Neural-network predictions for possibly hypothetical materials (not first-principles results)

Task: estimate the ML-DFT-r2SCAN result for SrGa6Ni4B4 (strontium gallium nickel boride) (P63/mmc, no. 194).
Answer: interband ε2 (0.5 eV) 43.6

Task: estimate the ML-r2SCAN+rVV10 result for K(110)/HfSiO4(101) (remark: this method failed a lab check).
Answer: work of adhesion (at most twice the metal's surface energy) 0.303 J/m²

Task: estimate the ML-DFT-r2SCAN result for intermetallic La2FeCoCu (I-42m, no. 121).
Answer: size of the spin polarisation at Fermi level 0.6 %

Task: estimate the ML-DFT-r2SCAN result for Si17C18 (R3, no. 146) (at T = 300 K).
Answer: median speed (heat carriers) 6.63 km/s

Q: What does ML-DFT-r2SCAN give for Na2RbOsO4 (C2)?
A: The estimated band gap with spin-orbit coupling is 0.65 eV.

Q: What does ML-DFT-r2SCAN give for LuRh2 (Imma)?
A: The lowest plasmon is 10.6 eV.

Task: estimate the ML-r2SCAN shifted to the HSE06 gap + spin-orbit coupling result for Na2Mg2SnBr10 (sodium magnesium tin bromide) (Pnma, no. 62).
Answer: onset of direct absorption at 10 per μm 3.36 eV

Q: What does ML-r2SCAN+rVV10 with HSE06 band edges give for a sulfur vacancy defect in AgAlTeS (Cc, no. 9) (defect formation energy minimized over growth conditions) (remark: further charges may be stable)?
A: The formation energy with Fermi level at valence band top (charge 0) is 1.62 eV.

Q: What does ML-r2SCAN+rVV10 shifted to the HSE06 gap give for C9H18P2O3S (P-1)?
A: The refractive index at 589 nm is 1.68.

Q: What does ML-DFT-r2SCAN give for intermetallic La2Co3Al9 (Cmcm, no. 63)?
A: The reflectance (450 nm) is 53.9 %.

Q: What does ML-r2SCAN+rVV10 shifted to the HSE06 gap give for CsAgPbCl6 (cesium silver lead chloride) (P312, no. 149)?
A: The refractive index at 589 nm (along c) is 1.80.

Q: What does ML-r2SCAN+rVV10 give for Ni6Bi2AsN (I4/mmm)?
A: The bulk over shear modulus is 3.42.

Q: What does ML-DFT-r2SCAN give for Zn4Ru4O11 (zinc ruthenium oxide) (P1, no. 1)?
A: The vibrational free energy (298 K) is 37 meV/atom.

Task: estimate the ML-DFT-r2SCAN result for Cr23C6-type Co23B6.
Answer: vibrational free energy (298 K) 19 meV/atom

Task: estimate the ML-r2SCAN+U result for Ta6V3O11 (tantalum vanadium oxide) (R-3m, no. 166).
Answer: magnetic moment 0.001 μB per atom

Task: estimate the ML-DFT-r2SCAN result for intermetallic Mg4Pt2Pb3 (C2/m, no. 12).
Answer: interband ε2 (1.5 eV) 27.2